Machine-learning estimates, not calculations

According to ML-HSE06, a complex of an O vacancy and a Sn substitutional on Mg in rocksalt magnesium monoxide (remark: shallow levels aren't counted) has a (+3/+2) defect level above the top of the valence band of 1.43 eV. At the ML-predicted HSE06 level, a complex of a Hf interstitial and a Te substitutional on O in monoclinic hafnium(IV) oxide [P2₁/c, #14] shows an Eb (energy cost of separating the pair) for Fermi energy at mid-gap of 0.79 eV. At the ML-HSE06 level, a complex of a Hf vacancy and a Sc substitutional on Zr in hafnium zirconate (HfZrO₄) [Pc, #7] (atomically ordered alloy) shows an Eb (energy cost of separating the pair) for (Sc_Zr–V_Hf)⁻³ formed from Sc_Zr⁻¹ + V_Hf⁻² of -0.02 eV. According to ML-predicted HSE06, a complex of the Ni interstitial and a W substitutional on Al in sapphire (aluminum(III) oxide) has an Eb (energy cost of separating the pair) for neutral defects of 1.1 eV. At the estimated HSE06 level, Mg on Hf's site next to Nb on Si's site in HfSiO4 [I41/amd] (remark: shallow levels aren't counted) shows a (-2/-3) defect level above the top of the valence band of 6.33 eV. At the surrogate HSE06 level, a complex of the H interstitial and a Nb substitutional on La in hexagonal lanthanum sesquioxide [P-3m1, #164] shows an Eb (energy cost of separating the pair) for (Nb_La–Hᵢ)⁻¹ formed from Nb_La⁰ + Hᵢ⁻¹ of 0.28 eV. At the ML-estimated HSE06 level, a complex of the Na interstitial and a C vacancy in 4H-carborundum (remark: shallow levels aren't counted) shows an acceptor ionization energy (0/-1) of 2.14 eV. At the estimated HSE06 level, a complex of a Ni substitutional on Al and a Mo substitutional on Al in 2H-aluminium nitride shows an Eb (energy cost of separating the pair) for neutral defects of 2.64 eV.